| Formula | Symmetry | Theory | Largest effective e31 of a substrate-clamped film [C/m2] |
|---|---|---|---|
| Zn7SrO8 | C2 | ML-r2SCAN meta-GGA | 1.54 |
| Ba3ZnSiWO9 | P6_3mc | ML-r2SCAN meta-GGA | 0.348 |
| AlInZnTe3Se | P1 | ML-r2SCAN+rVV10 and r2SCAN | 0.130 |
| Cd3Ga3Si3BiP8 | R3m | ML-r2SCAN meta-GGA | 0.142 |
| CaAg2SiSe3S | P1 | ML-r2SCAN+rVV10 and r2SCAN | 0.75 |
| N24H20BRb | I-42m | ML-r2SCAN+rVV10 and r2SCAN | 0.095 |
| Cd2Zn2SeS4 | Fdd2 | ML-r2SCAN meta-GGA | 0.338 |
| Sr3B3TaSi2O14 | P321 | ML-r2SCAN meta-GGA | 0.55 |
| IrTaAs3O12 | P1 | ML-r2SCAN and HSE06 | 0.50 |
| MgHgTe2 | Pmc2_1 | ML-r2SCAN+rVV10 and r2SCAN | 0.203 |
| Na4HfSe4 | I-42m | ML-r2SCAN+rVV10 and r2SCAN | 0.181 |
| Mn2AgMoSe4 | Pmn21 | ML-r2SCAN meta-GGA | 0.275 |
| CdZn2Tl4ZrS7 | P2_1 | ML-r2SCAN+rVV10 and r2SCAN | 0.41 |
| In7AlAs8 | C2 | ML-r2SCAN+rVV10 and r2SCAN | 0.075 |
| B2Te2Se | R3m | ML-r2SCAN+rVV10 and r2SCAN | 0.286 |
| CAsO3 | Cc | ML-r2SCAN+rVV10 and r2SCAN | 0.38 |
| SnGa2MgP4 | I-42m | ML-r2SCAN+rVV10 and r2SCAN | 0.079 |
| InGaZnTe4 | I-4 | ML-r2SCAN+rVV10 and r2SCAN | 0.106 |
| N24H20BCs | I-42m | ML-r2SCAN+rVV10 and r2SCAN | 0.088 |
| BeSr2SbAs | Cmc2_1 | ML-r2SCAN+rVV10 and r2SCAN | 0.43 |
| BaAu2SnTeS3 | P1 | ML-r2SCAN+rVV10 and r2SCAN | 0.40 |
| FeNbSbO6 | P42nm | ML-r2SCAN+U and HSE06 | 0.50 |
| CdMgSe2 | Pna21 | ML-r2SCAN meta-GGA | 0.36 |
| CrBeY3Te7 | P6_3 | ML-r2SCAN and HSE06 | 0.359 |
| WTiMgBa3O9 | P6_3mc | ML-r2SCAN meta-GGA | 0.178 |
| MgCd4Te5 | I-4m2 | ML-r2SCAN meta-GGA | 0.110 |
| MgCdTe2 | Pmn2_1 | ML-r2SCAN+rVV10 and r2SCAN | 0.169 |
| Mo2SeO3 | P3m1 | ML-r2SCAN+rVV10 and r2SCAN | 0.285 |
| AlRaF5 | P2_1 | ML-r2SCAN meta-GGA | 0.51 |
| Sn2BrF3 | P2_13 | ML-r2SCAN meta-GGA | 0.43 |
| wurtzite-stannite MgCu2SiSe4 | - | ML-r2SCAN meta-GGA | 0.214 |